Estimated by a model fitted to DFT

When Ge occupying one Al site in the first coordination shell of a single Mn interstitial in wurtzite AlN (space group P63mc) is calculated with ML-estimated HSE06 (remark: shallow levels aren't counted), the thermodynamic +3/+2 level above the valence band is 1.37 eV.
When Ga on Si's site next to Sb on C's site in 4H-SiC is calculated with estimated HSE06 (remark: shallow levels aren't counted), the thermodynamic charge transition level (+2/+1) from the valence band is 0.13 eV.
We ran ML-HSE06 on an interstitial F atom and the Li_i defect on neighbouring sites in monoclinic HfO2 (remark: shallow levels aren't counted) and found that its transition level for 0/-2 relative to the VBM is 5.68 eV.
When the Mg_Zr substitutional defect in the first coordination shell of Be at a site normally held by Zr in monoclinic ZrO2 is calculated with ML-HSE06 (remark: shallow levels aren't counted), the position of the +1/0 level above the VBM is 0.63 eV.